# Surrogate-model predictions for real and hypothetical materials (not calculations)

ScVO3 in Pnma | ML-r2SCANh | formation energy -3.31 eV/atom
GaN/amorphous Zn₀.₉Sc₀.₁O₁.₀₅ interface | ML-r2SCAN with hybrid band edges (remark: a learned potential made the glass; this method failed a lab check) | CBO (Zn₀.₉Sc₀.₁O₁.₀₅ − GaN) -0.50 eV
ZnSnSbP in I2₁2₁2₁, for T = 300 K | ML-r2SCAN+rVV10 | isotopically pure κph 13.9 W/(m K)
Ca₃Al₂Si₃O₁₂ in Ia3̄d | ML-DFT-r2SCAN (remark: without LO-TO splitting) | highest optical phonon frequency at Γ 985 cm^-1
Zr₁₆B₁₅ in C2 | ML-DFT-r2SCAN | shear modulus 120 GPa
Ba3PdIn in Cmcm | ML-DFT-r2SCAN | plasma frequency 2.28 eV
amorphous B0.6Pr0.4O1.5 on GaN | ML-r2SCAN with hybrid band edges (remark: a learned potential made the glass; this method failed a lab check; 4f levels left out) | CBO (B₀.₆Pr₀.₄O₁.₅ − GaN) 2.86 eV
C in R3̄m, dilute-limit Zn incorporation | ML-r2SCAN+rVV10 | heat of solution ΔH_sol from the pure element 6.72 eV
Al₂SiSeS₄ in Imm2, (0 1 0)-oriented surface, from the bulk band edges | ML-DFT-HSE06 | IP 6.73 eV
ZrSeO₂ in P2₁/m | ML-r2SCAN+rVV10 | average lattice thermal conductivity κL at 300 K without isotope scattering (Boltzmann transport equation, r2SCAN) 10.9 W/(m K)
ZnSnGa in C2/m | ML-DFT-r2SCAN | estimated VBM–CBM gap 0.00 eV
two-layer NbRuTe₄ | ML-r2SCAN+rVV10 (remark: this method failed a lab check) | work of adhesion (Wad) 0.372 J/m²
BaMg₂Bi₂ in P3̄m1, Fe(Mg), defect formation energy minimized over growth conditions | ML-r2SCAN+rVV10 with HSE06 band edges (remark: further charges may be stable) | formation energy ΔEf with the Fermi level at the center of the bandgap 1.54 eV
Rb₄AsGaSe₆ in Cm | ML-r2SCAN+rVV10 | effective mass of electrons 1.05 mₑ
Y₃Ir₂B₂N₃ in I4/mmm | ML-DFT-PBEsol | B0 212 GPa
LaAl(AsO₄)₂ in P3̄ | ML-DFT-r2SCAN | εs 16.2